Surrogate-model predictions

ML-estimated r2SCAN+rVV10 gives silica(001) [I4̄2d]/monoclinic magnesium tungstate (010) a work of interfacial separation of 1.78 J m-2. ML-estimated r2SCAN+rVV10 predicts that trigonal silicon ditelluride (0001)/marcasite-type copper diselenide (101) has a work of interfacial separation of 0.29 J m-2. ML-estimated r2SCAN+rVV10 gives tetragonal trinickel phosphide (100)/cubic cadmium selenide (100) (remark: this method failed a lab check: work of separation) a work of interfacial separation of 1.86 J m-2. ML-estimated r2SCAN+rVV10 gives fcc gold(100)/CsCl-type NdCd(100) a work of interfacial separation of 3.18 J m-2.